According to ML-r2SCAN, N dissolved in Rh at 750 K has a Gibbs energy of GB segregation of -0.87 eV.